Task: estimate the ML-HSE06 with spin-orbit coupling result for Tb2MgZrO6 (P21/c, monoclinic) (remark: 4f levels left out).
Answer: estimated band gap 6.21 eV